The reference value for the ML-estimated average volume per atom of uranium cobalt hydride (UCo3H6) is 7.37 Å³. The reference value for the ML-estimated average volume per atom of uranium tin molybdenum sulfide (USnMo3S7) is 19.20 Å³.